Compound, Method, Remark, Formation energy per atom [eV/atom]
"ZrO2–Al2O3–HfO2 glass (60.4 mol% ZrO2, 25.8 mol% Al2O3, 13.8 mol% HfO2)", ML-r2SCAN+rVV10, a learned potential made the glass, -3.51
Fe43B36Co21 glass, ML-r²SCAN, a learned potential made the glass, -0.04
"HfO2–La2O3–Ta2O5 glass (71.8 mol% HfO2, 17.9 mol% La2O3, 10.3 mol% Ta2O5)", ML-r2SCAN+rVV10, a learned potential made the glass, -3.66
As53Se29Mg18 glass, ML-r2SCAN+rVV10, a learned potential made the glass, -0.35
amorphous As56Ge18Te17Se9, ML-r2SCAN+rVV10, a learned potential made the glass, 0.07
B2O3-Sc2O3 glass (molar ratio 80:20), ML-r2SCAN+rVV10, a learned potential made the glass, -2.81
"SrO–Y2O3–SiO2 glass (64.4 mol% SrO, 14.9 mol% Y2O3, 20.7 mol% SiO2)", ML-r2SCAN+rVV10, a learned potential made the glass, -3.35
amorphous Co66Sc17Si17 oxide, ML-r2SCAN+rVV10, a learned potential made the glass, -2.35
Ni53Mo24Hf19P4 glass, ML-r²SCAN, a learned potential made the glass, -0.16
"Bi2O3–ZrO2–Nb2O5 glass (38.8 mol% Bi2O3, 56.1 mol% ZrO2, 5 mol% Nb2O5)", ML-r2SCAN+rVV10, a learned potential made the glass, -2.43
amorphous Hf42Sr31Al27 oxynitride with 50% N, ML-r2SCAN+rVV10, a learned potential made the glass, -2.42
Si0.56Zr0.25K0.19O0.44N0.85 glass, ML-r2SCAN+rVV10, a learned potential made the glass, -1.80